Estimated by a model fitted to DFT

Compound; Symmetry; System; Method; Binding energy of the 0 complex [eV]
4H-SiC; P63mc; Be replacing a Si atom next to a Fe_i interstitial; ML-HSE06; 2.56